Surrogate-model predictions

Calculations on Mo occupying one Al site as a nearest neighbour of a single Fe atom replacing Al in α-Al2O3 (space group R-3c) with ML-predicted HSE06 yield a binding energy (positive if they attract) (Fermi level at the conduction band's bottom) of -0.23 eV.

Calculations on the W_Hf-H_i pair in HfO2 (space group Pca21) with estimated HSE06 yield a binding energy (positive if they attract) (W_Hf(-6) + H_i(-1) → W_Hf–H_i(-7)) of -0.16 eV.

With ML-predicted HSE06, we obtain for one Pd atom in place of a host Si atom in the first coordination shell of one Be atom in place of a host Si atom in 3C-SiC a binding energy (positive if they attract) (Fermi level at the valence band's top) of 0.84 eV.